Output of a DFT surrogate for possibly hypothetical materials.

ML-r²SCAN predicts that the neutral Si vacancy (V_Si) in cubic Mg2Si (magnesium silicide) (Fm-3m) (Si-rich) has a ΔEf of 2.77 eV.